Estimated by a model fitted to DFT

| Crystal | Functional | Work of separation [J/m²] |
|---|---|---|
| bcc Ta(110) with a B2 TiRe(111) overlayer | ML-predicted r2SCAN+rVV10 | 5.1 |